Predictions of a model fitted to DFT for real and hypothetical materials (not first-principles results):

Compound & Symmetry & Functional & Result \\
\hline
Sr2AlSn2 & No. 12 & ML-r2SCAN & intraband plasma frequency 1.80 eV \\
Mg8Sc5In4 & No. 1 & ML-r2SCAN & intraband plasma frequency 2.45 eV \\
Ta3W & No. 65 & ML-r2SCAN & intraband plasma frequency 7.54 eV \\
LaSnAl & No. 63 & ML-r2SCAN & intraband plasma frequency 3.10 eV \\
As3TeSe2 & No. 164 & ML-r²SCAN+rVV10, from the Fermi surface & ⟨ωp⟩ 0.56 eV \\
Sr2Au4Cu3Bi & No. 115 & ML-r2SCAN & intraband plasma frequency 3.95 eV \\
Ba8Ni9Ge16Pd3Au4 & P3 & ML-r2SCAN & intraband plasma frequency 3.24 eV \\
Sm8Co12SiGe3 & R-3m & ML-r2SCAN & intraband plasma frequency 1.68 eV \\